Estimated by a model fitted to DFT

ML-estimated HSE06 hybrid DFT run on monoclinic HfO2 (space group P21/c), interstitial Mn next to interstitial N (remark: shallow levels aren't counted) finished: transition level ε(+/2+) measured from the VBM = 2.34 eV
ML-HSE06 hybrid DFT run on cassiterite (SnO2), La_Sn-V_Sn complex finished: E_b for neutral defects (isolated defects minus complex) = 2.48 eV
ML-estimated HSE06 hybrid DFT run on 4H-SiC (space group P6_3mc), Mg_Si-N_i complex finished: E_b for E_F at the VBM (isolated defects minus complex) = 1.56 eV
ML-HSE06 hybrid DFT run on monoclinic ZrO2 (space group P2_1/c), K_i-N_i complex (remark: shallow levels aren't counted) finished: transition level ε(-/0) measured from the VBM = 3.4 eV